Estimates for ideal, clean interfaces

surrogate r²SCAN+rVV10 run on Ce(111)/FeB-structured TiB(210) interface (remark: this method has passed no lab check, and failed one on pairs that react) finished: work of separation = 3.03 J/m²
surrogate r²SCAN+rVV10 run on Pnma YFeO3(100) on Ia-3 Y2O3(110) finished: work of separation = 1.81 J/m²
surrogate r²SCAN+rVV10 run on P4/mmm CoPt(001) on Pnma MoGe2(101) finished: work of separation = 3.75 J/m²
surrogate r²SCAN+rVV10 run on monoclinic NbAs2(001) on 1T'-MoTe2(001) finished: work of separation = 1.3 J/m²
surrogate r²SCAN+rVV10 run on orthorhombic SrSn(010) on orthorhombic AlGaN2(010) [wurtzite (10-10)] (remark: this method failed a lab check: work of separation) finished: work of separation = 1.57 J/m²
surrogate r²SCAN+rVV10 run on P4/mmm FePt(001) on R-3m Bi(0001) finished: work of separation = 1.96 J/m²
surrogate r²SCAN+rVV10 run on Pm-3m LaZn(111) on R-3c Al2O3(01-12) (remark: this method failed a lab check: work of separation) finished: work of separation = 1.32 J/m²
surrogate r²SCAN+rVV10 run on fluorite CaF2(111) on trigonal BaMg2P2(0001) finished: work of separation = 0.5 J/m²
surrogate r²SCAN+rVV10 run on Tl(0001) on SrO(001) (rock salt structure) (remark: this method failed a lab check: a work of adhesion's change between two substrates) finished: work of separation = 0.56 J/m²
surrogate r²SCAN+rVV10 run on Zr(0001)/trigonal boria-structured B2O3(01−11) interface (remark: this method failed a lab check: a work of adhesion's change between two substrates) finished: work of separation = 1.21 J/m²
surrogate r²SCAN+rVV10 run on P-43m Cu3NbS4(110) on Pnma YF3(010) finished: work of separation = 0.45 J/m²
surrogate r²SCAN+rVV10 run on fcc Ni(111) on monoclinic Ni3Sn4(001) finished: work of separation = 3.21 J/m²